Task: estimate the ML-RPBE result for Pd2CrW(010) (Amm2).
Answer: RPBE ΔE_ads(*C) 1.62 eV